Machine-learning estimates, not calculations

tetragonal SnO<sub>2</sub> (101) grown on orthorhombic GeSe (100)
functional: ML-predicted r²SCAN+rVV10
work of separation: 0.65 J/m²

Fm-3m ZrN(100) on Pnma TiSi(001)
functional: ML-predicted r²SCAN+rVV10
work of separation: 2.28 J/m²

tetragonal Ba<sub>2</sub>SnO<sub>4</sub> (001) grown on matlockite-type PbBrF (001)
functional: ML-predicted r²SCAN+rVV10
work of separation: 0.32 J/m²

fcc Pd (100) grown on tetragonal NbAs (001)
functional: ML-predicted r²SCAN+rVV10
work of separation: 4.82 J/m²

orthorhombic CuTe (001) grown on orthorhombic FeAl<sub>6</sub> (111)
functional: ML-predicted r²SCAN+rVV10
work of separation: 0.47 J/m²

Pt (001) bonded to RuB<sub>2</sub> (210)
functional: ML-predicted r²SCAN+rVV10
remark: this method has passed no lab check, and failed one on pairs that react
work of separation: 4.39 J/m²

monoclinic Hf<sub>2</sub>Te (001) grown on rutile RuO<sub>2</sub> (100)
functional: ML-predicted r²SCAN+rVV10
work of separation: 2.07 J/m²

C2/c SrGa4O7(100) on Pbcm PbO(100)
functional: ML-predicted r²SCAN+rVV10
work of separation: 0.61 J/m²

tetragonal MnIr (112) grown on tetragonal Ni<sub>3</sub>P (110)
functional: ML-predicted r²SCAN+rVV10
work of separation: 3.45 J/m²

cubic LiZn (110) grown on cubic PrN (100)
functional: ML-predicted r²SCAN+rVV10
remark: this method failed a lab check: work of separation
work of separation: 1.08 J/m²

tetragonal Hf<sub>5</sub>Te<sub>4</sub> (100) grown on γ-Sr<sub>2</sub>GeSe<sub>4</sub> (100)
functional: ML-predicted r²SCAN+rVV10
remark: this method failed a lab check: work of separation
work of separation: 0.82 J/m²

tetragonal YSi<sub>2</sub> (101) grown on monoclinic As<sub>2</sub>Te<sub>3</sub> (001)
functional: ML-predicted r²SCAN+rVV10
remark: this method failed a lab check: work of separation
work of separation: 1.33 J/m²

CsCl-type TbZn (110) grown on rhombohedral Ni<sub>3</sub>C (01-12)
functional: ML-predicted r²SCAN+rVV10
work of separation: 3.7 J/m²

cubic LaZn (100) grown on C15 HfMo<sub>2</sub> (100)
functional: ML-predicted r²SCAN+rVV10
work of separation: 3.53 J/m²

perovskite GdScO<sub>3</sub> (110) grown on hexagonal AlN (11-20)
functional: ML-predicted r²SCAN+rVV10
work of separation: 2.66 J/m²

P63/mmc Er(0001) on Pnma Sr2Si(100)
functional: ML-predicted r²SCAN+rVV10
remark: this method failed a lab check: work of separation
work of separation: 1.26 J/m²